# Predictions of a model fitted to DFT for possibly hypothetical materials (not calculations)

FeTa–a-ZrO2 interface by ML-r2SCAN (remark: a learned potential made the glass) -> ideal work of separation with unrelaxed surfaces 3.52 J m⁻²
CaTc–a-SiO2 interface by ML-r2SCAN (remark: a learned potential made the glass) -> ideal work of separation with unrelaxed surfaces 2.39 J m⁻²